Surrogate-model predictions

According to ML-estimated r²SCAN+rVV10, orthorhombic PtO2 (100) with a half-Heusler YPtSb (110) overlayer has a work of separation of 3.64 J/m2.
At the ML-estimated r²SCAN+rVV10 level, bct In (101) with a B2 LiTl (100) overlayer shows a work of separation of 1.17 J/m2.